Estimated by a model fitted to DFT

Calculations on P-6m2 WC(10-10) on Pm-3m LuPd(100) with ML-estimated r2SCAN+rVV10 yield a work of separation of 4.49 J/m².

With ML-estimated r2SCAN+rVV10, we obtain for cubic BaZrO₃(110) on cubic Y₂Ti₂O₇(110) a work of separation of 1.51 J/m².

With ML-estimated r2SCAN+rVV10, we obtain for C2/m CuAl(001) on Fm-3m PbS(100) (remark: this method failed a lab check: work of separation) a work of separation of 1.37 J/m².

With ML-estimated r2SCAN+rVV10, we obtain for the YB₂(101̄1)/TiN(001) interface (remark: this method has passed no lab check, and failed one on pairs that react) a work of separation of 2.04 J/m².

Calculations on cubic CoAl(110) on orthorhombic Nb₂C(100) with ML-estimated r2SCAN+rVV10 yield a work of separation of 3.26 J/m².

Calculations on hexagonal BN(0001) on β-Li₃Sb(111) with ML-estimated r2SCAN+rVV10 yield a work of separation of 0.3 J/m².

Calculations on tetragonal Y₂BiO₂(101) on orthorhombic ScSi(010) with ML-estimated r2SCAN+rVV10 yield a work of separation of 1.69 J/m².

With ML-estimated r2SCAN+rVV10, we obtain for the Ta₂Si(101)/Ca(001) interface (remark: this method has passed no lab check, and failed one on pairs that react) a work of separation of 2 J/m².